Task: estimate the ML-r2SCAN with HSE06's shift result for amorphous Y$_{0.71}$P$_{0.16}$W$_{0.13}$O$_{0.947}$N$_{0.605}$ (remark: a learned potential made the glass; this method failed a lab check).
Answer: predicted Tauc gap 3.49 eV

Task: estimate the ML-r2SCAN+rVV10 result for the (210) surface of SnGeI8 (P213).
Answer: ionization energy 6.48 eV

Task: estimate the ML-r2SCAN result for Cu$_3$Tl$_2$Sb (P6/mmm, no. 191).
Answer: bulk modulus B$_0$ 59 GPa

Q: What does ML-r2SCAN give for Al$_5$Zn$_{12}$Si$_3$Ru$_2$Au$_5$ (Fmm2, no. 42)?
A: The shear modulus is 49 GPa.